Q: What does ML-r²SCAN give for a VPd2/6H-SiC(0001) stack?
A: The interface energy is 1.1 J/m².

Task: estimate the ML-r2SCAN+rVV10 with HSE06 band edges result for Fm-3m KF(100) on Ia-3 La2O3(110).
Answer: valence offset (film less substrate) -3.2 eV